Estimated by a model fitted to DFT

estimated r2SCAN+rVV10 gives I4/mmm TiH2(101) on P63/mmc V2AlC(10-10) an interface separation energy of 1.9 J m⁻².
estimated r2SCAN+rVV10 gives MoSi2(001) (I4/mmm)/Ga(001) (Cmce) an interface separation energy of 1.8 J m⁻².